{"compound": "β-Al0.75In0.5Ga0.75O3/β-(Al0.375Ga0.625)2O3 heterojunction grown on β-AlIn0.25Ga0.75O3(001)", "method": "an ML model of a dielectric-dependent hybrid with spin–orbit coupling", "remark": "this method failed a lab check", "conduction band lineup (second layer measured from the first layer) [eV]": 0.6}
{"compound": "amorphous HfScOx (Hf:Sc = 61:39)", "method": "ML-r2SCAN+rVV10", "remark": "a learned potential made the glass", "E [GPa]": 146}
{"compound": "monolayer MoTe2 on IrTe2", "method": "ML-r2SCAN+rVV10", "unrelaxed interfacial cleavage energy [J/m^2]": 0.4}
{"compound": "NbRe/a-HfSiO4 gate stack", "method": "ML-r2SCAN meta-GGA", "remark": "a learned potential made the glass", "work of separation with slabs frozen at the interface geometry [J/m^2]": 2.1}
{"compound": "ScBiS3", "space_group": "C2/m", "method": "ML-HSEsol", "formation enthalpy [eV per atom]": -1.2}
{"compound": "AgZn2IrO4", "space_group": "P-3m1", "method": "ML-r2SCAN meta-GGA", "optical dielectric constant calculated with r2SCAN": 7.0}
{"compound": "Ba2CeThO6", "space_group": "P21/c", "method": "ML-r2SCAN meta-GGA", "static dielectric constant κ": 27}
{"compound": "Y2CrTeO8", "space_group": "F222", "method": "ML-HSE06 hybrid DFT", "electronic part of the relative permittivity (εel)": 4.1}